Estimates, from a fitted model

Each compound, then its ML-estimated Debye characteristic temperature [K]
In2TaTe4: 140
CaIrAs3: 282
RbInTe2: 141
VON: 542
NaBa3Ru4O12: 384
V0.1W0.9: 373
ScIr5: 347
K1.52Al0.98Si0.48Ga0.014: 257